Estimates, from a fitted model

# ML-estimated volume per atom [Å^3]; ML-estimated shear modulus [GPa]; ML-estimated thermal conductivity [W/(m K)]; ML-estimated highest Γ-point phonon frequency [cm⁻¹]; ML-estimated Debye temperature [K]
Pt₁₂Ta₉O₂₀F₂₉ | 14.0, 32, 3.5, 846, 253
yttrium erbium vanadium oxide (YEr₂V₃O₁₂) | 13.2, 52, 6.6, 900, 432
potassium yttrium copper selenide (KY₂CuSe₄) | 25, 26, 1.6, 216, 241
strontium beryllium fluoride (Sr₂BeF₆) | 13.4, 31, 2.3, 729, 373
Ge₃H₁₀O₅NBr | 11.5, 10, 1.1, 2717, 274
Ag₃SeNS₃ | 21, 10, 0.40, 884, 157
Bi₂Cs₃As₃O₁₂ | 18.6, 19, 1.1, 896, 230
Ba₄GeTe₆ | 38, 14, 0.59, 199, 157
H2C3SeN3F3 | 12.8, 4.8, 1.8, 3214, 201
B₆Sb₂H₉S₂Br | 14.2, 9, 2.0, 2665, 232
yttrium tungsten oxide (Y₂W₂O₉) | 12.5, 59, 3.4, 900, 403
ZnYbB₅O₁₀ | 9.0, 90, 7.7, 1346, 698
InH₃NF₃ | 10.3, 16, 2.4, 2486, 306
BiNaC₂O₆ | 12.4, 26, 1.3, 1477, 325
NiMnSr₂SO₃ | 15.2, 46, 2.5, 621, 335
intermetallic Cs₂Cr | 57, 2.6, 1.4, 183, 75.5
Mo₃VRb₃H₄O₁₅ | 14.9, 13, 1.1, 1939, 255
praseodymium magnesium germanide (Pr₁₆Mg₃Ge₁₀) | 27, 35, 1.6, 232, 248
hafnium cobalt platinum nitride (Hf₉Co₃Pt₉N₁₆) | 12.3, 80, 9, 704, 324
thulium nickel vanadium oxide (Tm₂Ni₃V₂O₁₁) | 11.4, 62, 3.4, 859, 456
LaKFeC6S6 | 22, 12, 1.7, 1398, 251
Ag₃B₃H₄O₈ | 10.5, 15, 1.6, 2799, 276
barium magnesium manganese nitride (Ba₄Mg₂Mn₈N₃) | 19.7, 34, 2.4, 486, 274
NiH₄Cl₂S₂ | 15.0, 11, 2.4, 2394, 261